# Learned estimates of DFT results for known or invented materials

According to ML-r2SCAN+rVV10, monoclinic Rb2BiNpTe4 [P2/m, monoclinic] (T = 300 K) has a lattice contribution to thermal conductivity in the isotopically pure limit of 1.41 W/m·K.
At the ML-r2SCAN+rVV10 level, tetragonal K2Ca2BiSb [P4mm, tetragonal] (temperature: 300) shows a direction-averaged phonon thermal conductivity of the isotopically pure crystal at 300 K from the Boltzmann transport equation with r2SCAN of 1.49 W/m·K.